Surrogate-model predictions

4H-SiC, nearest-neighbour pair of the F-on-C substitution and Cl substituting for C by ML-predicted HSE06 (remark: shallow levels aren't counted) -> ε(+3/+2) above the valence band maximum 1.5 eV
monoclinic HfO2 (P21/c), complex of a F_O substitution and a K_i interstitial by ML-estimated HSE06 (remark: shallow levels aren't counted) -> +2/0 level relative to the VBM 5.09 eV